Crystal; Space group; Functional; Result
La2CaAu6; P6/mmm; ML-DFT-r2SCAN; R(550 nm) 49.4 %
HgMoO4; No. 88; ML-PBE0; predicted min. direct gap 4.25 eV